{"compound": "AgZnInS3", "space_group": "Cm", "system": "at 300 K", "method": "ML-r2SCAN meta-GGA", "isotopically pure lattice thermal conductivity [W/(m K)]": 2.12}
{"compound": "amorphous 63.9SiO2–19Ta2O5–8.8Al2O3–8.2La2O3 (mol%)", "method": "an ML model of a learned potential", "density [g/cm³]": 4.27}
{"compound": "VCuRuIn", "space_group": "F-43m", "method": "ML-r2SCAN meta-GGA", "estimated band gap [eV]": 0.00}
{"compound": "Ti2GaN (0001) [P63/mmc] deposited on Mn3Ga (001) [I4/mmm]", "method": "ML-r2SCAN+rVV10", "remark": "this method failed a lab check", "work of separation [J/m²]": 4.69}
{"compound": "a-Ge32Sb44Se24", "method": "ML-r2SCAN+rVV10", "remark": "a learned potential made the glass", "density [g/cm³]": 5.52}
{"compound": "Mg2Sr2Ge3", "space_group": "Cmcm", "method": "ML-r2SCAN meta-GGA", "bulk modulus [GPa]": 49.4}
{"compound": "BeCd2HgO4", "space_group": "Cm", "method": "ML-r2SCANh", "remark": "without LO-TO splitting", "highest zone-center phonon [cm-1]": 740}
{"compound": "Si0.65625Ge0.34375–Si0.5625Ge0.4375 heterointerface, strained to Si0.5625Ge0.4375 (001)", "method": "ML-HSE06 + spin-orbit coupling", "remark": "this method failed a lab check", "electron barrier from the first layer into the second [eV]": 0.09}